According to ML-HSE06, NaTlHfF6 [P-31c] has a predicted electronic band gap of 6.45 eV.

According to ML-r2SCAN+U, CoFe3Ga4O12 [P6_3/mmc] has a ΔE_f of -1.84 eV/atom.

At the ML-r²SCAN level, TaMo2B2 [P4/mbm] shows a predicted electronic band gap of 0.00 eV.

According to ML-r²SCAN, a crystalline Ta3Lu gate on HfO2 (remark: a learned potential made the glass; this method failed a lab check) has a gate electrode EWF of 3.57 eV.

According to ML-r2SCAN with HSE06 band edges, the InP(100)/Ti2N interface (remark: this method failed a lab check) has a Schottky barrier Φ_n of 0.35 eV.

At the ML-r2SCAN+rVV10 level, a cubic V3Sn(110)/cubic GeTe(111) junction (remark: this method failed a lab check) shows an ideal work of separation of 3.59 J/m^2.

According to ML-r2SCAN+rVV10, the Ag(110)–PtSe2 monolayer interface has a W_ad (unrelaxed) of 0.93 J/m^2.

At the ML-r2SCAN with HSE06 band edges level, the H interstitial in P3N5 [C2/c] (in the growth environment that most promotes this defect) (remark: further charges may be stable) shows a defect formation energy with E_F halfway between the VBM and CBM of 1.47 eV.

At the ML-r²SCAN level, a-Zr88W12 (remark: a learned potential made the glass) shows a mass density of 7.64 g/cm^3.

According to ML-r2SCAN+rVV10, a neutral Se vacancy in Cu3P2Se8 [P-3m1] (Se-rich) has an E_f of 0.76 eV.

According to ML-r2SCAN with HSE06's shift, melt-quenched amorphous (SiO2)0.83(Ta2O5)0.064(ZrO2)0.106 (remark: a learned potential made the glass; this method failed a lab check) has a predicted E_Tauc of 5.66 eV.

At the ML-r2SCAN+rVV10 with HSE06 band edges level, a film of orthorhombic Si2N2O(010) on cubic SiC2N4(111) shows a valence band offset ΔE_v (positive if lower in SiC2N4) of -0.06 eV.

At the ML-r²SCAN level, Y2Sc3Ta5As30 [Pnnm] shows a modulus of elasticity in shear of 58 GPa.

At the ML-r²SCAN level, ordered Mg0.5Hg0.5Te0.25Se0.75 [P-4m2] shows an ε_∞ (r2SCAN) of 7.16.

At the ML-r2SCAN with HSE06's shift level, melt-quenched amorphous (SiO2)0.605(B2O3)0.235(PbO)0.123(ZrO2)0.037 (remark: a learned potential made the glass; this method failed a lab check) shows a predicted E_Tauc of 5.69 eV.

At the ML-r²SCAN level, Mg3(SO4)2(SeO4) [Cmcm] shows a B_0 of 80 GPa.